Properties predicted by machine learning for known or invented materials (not first-principles results):

- K3Ge3Tl2 in Cmcm, No. 63, neutral potassium monovacancy, μ_K at the K-rich limit: ML-r2SCAN formation enthalpy 1.32 eV
- TiNi3/GaP(110) interface: ML-r2SCAN γ_int 0.90 J/m^2